# Learned estimates of DFT results

ML-r²SCAN+U and HSE06 run on Co1 Mg14 O16 Zn1 in Pmmm finished: electronic permittivity = 3.13